Neural-network predictions (not simulated directly):

formula & space group & functional & mean electron effective mass [m_e] \\
\hline
monoclinic Cl₃CsKNa & P2₁/m, No. 11 & ML-r2SCAN+rVV10 & 0.48 \\